Machine-learning estimates:

With ML-r2SCAN + spin-orbit coupling, we obtain for tetragonal H6I2O14Sn3Te3 [#115] a spin-splitting parameter α of the conduction band of 0.174 eV Å.

Calculations on monoclinic (H3O)Br·H2O [#14] with ML-r2SCAN + spin-orbit coupling yield a spin-splitting parameter α of the conduction band of 0.000 eV Å.

Calculations on monoclinic F16K7NaNb8O16 [#6] with ML-r2SCAN + spin-orbit coupling yield a spin-splitting parameter α of the conduction band of 0.064 eV Å.

With ML-r2SCAN + spin-orbit coupling, we obtain for orthorhombic CuS4Tc [#63] a spin-splitting parameter α of the conduction band of 0.000 eV Å.

With ML-r2SCAN + spin-orbit coupling, we obtain for Mg2Al2S5 [P-3m1] a spin-splitting parameter α of the conduction band of 0.000 eV Å.

Calculations on rhombohedral gadolinium indate (GdInO3) [#161] with ML-r2SCAN + spin-orbit coupling yield a spin-splitting parameter α of the conduction band of 0.074 eV Å.

Calculations on triclinic C9H11NO6S [#2] with ML-r2SCAN + spin-orbit coupling yield a spin-splitting parameter α of the conduction band of 0.000 eV Å.

Calculations on monoclinic C4H10AuS2 [#15] with ML-r2SCAN + spin-orbit coupling yield a spin-splitting parameter α of the conduction band of 0.000 eV Å.

With ML-r2SCAN + spin-orbit coupling, we obtain for triclinic Ge4O12PbSr3 [#1] a spin-splitting parameter α of the conduction band of 0.190 eV Å.

Calculations on monoclinic ErHOSe [#14] with ML-r2SCAN + spin-orbit coupling yield a spin-splitting parameter α of the conduction band of 0.000 eV Å.

Calculations on triclinic Na2HPO4·H2O [#2] with ML-r2SCAN + spin-orbit coupling yield a spin-splitting parameter α of the conduction band of 0.000 eV Å.

Calculations on BiSbO3 [R-3] with ML-r2SCAN + spin-orbit coupling yield a spin-splitting parameter α of the conduction band of 0.000 eV Å.